According to ML-r²SCAN with HSE06 band edges, an I-on-O antisite defect (I_O) in ErGd₂IO₄ in P4/mmm, tetragonal (in the growth that favours it most) (remark: further charges may be stable) has a formation energy with the Fermi level at midgap of 3.02 eV. According to ML-r²SCAN with HSE06 band edges, an Al self-interstitial (Alᵢ) in calcium aluminum nitride Ca₆AlN₅ in P6₃/mcm, hexagonal (in the growth that favours it most) (remark: further charges may be stable) has a formation energy with the Fermi level at midgap of 0.99 eV. At the ML model of the study of a defect (r²SCAN, against HSE06's band edges) level, an interstitial F atom (Fᵢ) in gallium aluminum oxide GaAlO₃ in R3̄, rhombohedral (remark: further charges may be stable) shows a defect formation energy for a midgap Fermi level, minimized over the allowed atomic chemical potentials of 4.73 eV. At the ML model of the study of a defect (r²SCAN, against HSE06's band edges) level, a vacant O site (Va_O) in strontium lanthanum tantalum oxide Sr₂LaTaO₆ in I4/m, tetragonal (remark: further charges may be stable) shows a defect formation energy for a midgap Fermi level, minimized over the allowed atomic chemical potentials of -1.10 eV. At the ML-r²SCAN with HSE06 band edges level, O on P's site in IrP2 in P21/c (in the growth that favours it most) (remark: further charges may be stable) shows a formation energy with the Fermi level at midgap of 1.74 eV. At the ML model of the study of a defect (r²SCAN, against HSE06's band edges) level, an interstitial Be atom (Beᵢ) in barium strontium yttrium sulfide BaSrY₂S₅ in Fdd2, orthorhombic (remark: further charges may be stable) shows a defect formation energy for a midgap Fermi level, minimized over the allowed atomic chemical potentials of -0.44 eV. At the ML-r²SCAN with HSE06 band edges level, Ti-site Al (Al_Ti) in bismuth titanium oxide Bi₁₂TiO₂₀ in I23, cubic (in the growth that favours it most) (remark: further charges may be stable) shows a formation energy with the Fermi level at midgap of -0.02 eV. According to ML-r²SCAN with HSE06 band edges, O-site Cl (Cl_O) in ordered Ca₀.₇₅Sr₀.₂₅O in Cm, monoclinic (in the growth that favours it most) (remark: further charges may be stable) has a formation energy with the Fermi level at midgap of -0.61 eV. At the ML-r²SCAN with HSE06 band edges level, a vacant H site (Va_H) in BaH₂O in P4/nmm, tetragonal (in the growth that favours it most) (remark: further charges may be stable) shows a formation energy with the Fermi level at midgap of -0.09 eV. At the ML-r²SCAN with HSE06 band edges level, an interstitial H atom (Hᵢ) in Tm₂S₃ (thulium(III) sulfide) in C2/m, monoclinic (in the growth that favours it most) (remark: further charges may be stable) shows a formation energy with the Fermi level at midgap of 1.07 eV. According to an ML model of the study of a defect (r²SCAN, against HSE06's band edges), an interstitial Cl atom (Clᵢ) in norbergite-type Al₃BO₆ (remark: further charges may be stable) has a defect formation energy for a midgap Fermi level, minimized over the allowed atomic chemical potentials of 8.67 eV. At the ML model of the study of a defect (r²SCAN, against HSE06's band edges) level, Sn-site B (B_Sn) in calcium gallium tin nitride Ca₂GaSn₂N₅ in P2₁, monoclinic (remark: further charges may be stable) shows a defect formation energy for a midgap Fermi level, minimized over the allowed atomic chemical potentials of 2.22 eV.